monoclinic LiPb5ScO12 (space group P21/m) by ML-r²SCAN+rVV10 => shear modulus 41.4 GPa
CuS (0001)/MgAl2O4 (110) junction by ML-r²SCAN+rVV10 (remark: this method failed a lab check) => work per unit area to separate the interface into two free surfaces 0.88 J m⁻²
Pt0.8125Ge0.1875/Si0.4375Ge0.5625 heterojunction on Si0.625Ge0.375(001) by ML-HSE06 + SOC (remark: this method failed a lab check) => conduction-band offset (second layer minus the first layer) 0.13 eV
Cd0.25Mg0.75S/AlAs0.375P0.625 heterojunction on GaAs(001) by ML-HSE06 + SOC (remark: this method failed a lab check) => conduction-band offset (second layer minus the first layer) -0.15 eV